Surrogate-model predictions

crystal & theory & remark & result \\
\hline
BeTe(100)/GaAs(100) interface & estimated r²SCAN+rVV10 & - & separation work 1.46 J/m² \\
Cu$_2$GeS$_3$(010)/SrSe(100) interface & estimated r²SCAN+rVV10 & - & separation work 0.45 J/m² \\
PaIr$_3$(111)/PtTe(0001) interface & estimated r²SCAN+rVV10 & - & separation work 2.13 J/m² \\
PtIn$_2$(111)/FeAs$_2$(001) interface & estimated r²SCAN+rVV10 & this method failed a lab check: work of separation & separation work 1.79 J/m² \\
P63/mmc PtSb(10-10) on P-3m1 La2O2S(0001) & estimated r²SCAN+rVV10 & this method failed a lab check: work of separation & separation work 0.45 J/m² \\
LiBr(110)/Dy$_2$O$_3$(110) interface & estimated r²SCAN+rVV10 & - & separation work 0.98 J/m² \\
ScSe(100)/hexagonal Si$_3$N$_4$(10-10) interface & estimated r²SCAN+rVV10 & this method failed a lab check: work of separation & separation work 2.46 J/m² \\
Pm-3m SrTiO3(100) on I41/a BaMoO4(112) & estimated r²SCAN+rVV10 & - & separation work 0.83 J/m² \\
HfRu(110)/Zr$_5$Te$_4$(100) interface & estimated r²SCAN+rVV10 & - & separation work 1.67 J/m² \\
P63/mmc Sr(10-11) on Pm-3m RuAl(110) & estimated r²SCAN+rVV10 & - & separation work 2.23 J/m² \\
NbTe$_4$(110)/LiZnN(110) interface & estimated r²SCAN+rVV10 & this method failed a lab check: work of separation & separation work 0.72 J/m² \\
Zn(0001) on SrMoO4(112) (scheelite structure) & estimated r²SCAN+rVV10 & this method failed a lab check: a work of adhesion's change between two substrates & ideal work of separation (W$_{sep}$) 0.43 J/m² \\
NdSe(100)/KAuO$_2$(010) interface & estimated r²SCAN+rVV10 & this method failed a lab check: work of separation & separation work 0.37 J/m² \\
Cr(110)/ScAl$_3$(100) interface & estimated r²SCAN+rVV10 & - & separation work 3.4 J/m² \\
Pm-3n Nb3Sn(100) on Im-3m Cs(110) & estimated r²SCAN+rVV10 & - & separation work 0.99 J/m² \\
MgAu(111)/V$_2$GaC(0001) interface & estimated r²SCAN+rVV10 & - & separation work 3.27 J/m² \\
I4/mmm HfH2(112) on Pm-3m BaZrO3(100) & estimated r²SCAN+rVV10 & this method failed a lab check: work of separation & separation work 1.72 J/m² \\
C2/m Ga4GeO8(001) on Pmmm KAuO2(010) & estimated r²SCAN+rVV10 & - & separation work 0.48 J/m² \\
hexagonal NbN(10-10)/TmIn$_3$(100) interface & estimated r²SCAN+rVV10 & - & separation work 2.01 J/m² \\
P63/mmc Dy(0001) on Pm-3m Cu3Au(111) & estimated r²SCAN+rVV10 & - & separation work 3.13 J/m² \\
RuAl(110)/SrCl$_2$(111) interface & estimated r²SCAN+rVV10 & this method failed a lab check: work of separation & separation work 0.6 J/m² \\
Pnma NiGe(001) on P-3m1 PdTe2(0001) & estimated r²SCAN+rVV10 & - & separation work 1.21 J/m² \\
Rh(110)/CuInSe$_2$(110) interface & estimated r²SCAN+rVV10 & this method failed a lab check: work of separation & separation work 2.46 J/m² \\
NaCl(110)/LaScO$_3$(001) interface & estimated r²SCAN+rVV10 & - & separation work 1.04 J/m² \\